A fitted model's guesses (not first-principles results):

When the In₀.₅₆₂₅Al₀.₁₈₇₅Ga₀.₂₅As₀.₆₂₅P₀.₃₇₅/In₀.₅₆₂₅Al₀.₃₁₂₅Ga₀.₁₂₅As interface, coherently strained to (001)-oriented InAs is calculated with ML-HSE06 with spin–orbit coupling (remark: this method failed a lab check), the hole barrier from the first layer into the second is 0.01 eV.